Approximate values: calculated results with some random noise added.

Note that the approximate DFT-r2SCAN Arrhenius activation energy for diffusion for Ge migration by the vacancy mechanism in Ta (Im-3m, bcc, on Ta's site, paired with a vacancy of Ta) is 3.12 eV.
For the vacancy–molybdenum complex (V$_\text{W}$–Mo$_\text{W}$) in tungstenite (WS$_2$) (P6$_3$/mmc, hexagonal) (remark: Mo_W–v_W(-3) may not be converged; v_W(-3) may not be converged), the pair binding energy (isolated defects minus complex) for (Mo$_\text{W}$–V$_\text{W}$)$^{3-}$ formed from Mo$_\text{W}^{0}$ + V$_\text{W}^{3-}$ at the approximate DFT-r2SCAN level of theory is about 0.11 eV.
For the dopant segregation energy referenced to the bulk for C in a void of the film (site 2, with 1 Ti as neighbours) at a contact of amorphous Ti0.50Si0.50 on Si, sample 4, the approximate HSE06+SOC value is -1.1 eV.
The conduction band discontinuity ΔE$_c$ (positive if higher in SiO$_2$) that approximate r²SCAN+rVV10 with HSE06 band edges assigns to the SiO$_2$(100) (I$\bar{4}$2d)/cubic ScF$_3$(110) heterointerface is about 0.7 eV.
For the interfacial cleavage energy of Cu(111)/TiO2-ended SrTiO$_3$(001) (remark: this method failed a lab check: a work of adhesion's change between two substrates), approximate r²SCAN+rVV10 yields 1.11 J/m².
If approximate DFT-r2SCAN is used for the fluorine–vacancy pair moving on the oxygen sublattice in O1 Zn1 (q = +3) (remark: The guest and the vacancy have formal charges of one sign, so they may repel, and be kept together only by the definition; The lowest form's or the saddle's largest moves, in the smaller cell and then in HSE06, add up to over 0.8 Å, so HSE06's value is less sure), the resulting 3D migration energy E$_m$ (upper bound) is 1.6 eV.
We consider Mo2S3 on AlGaN2(10-10) (remark: this method failed its lab check), for which the approximate r²SCAN with HSE06 band edges p-type Schottky barrier is 1.4 eV.
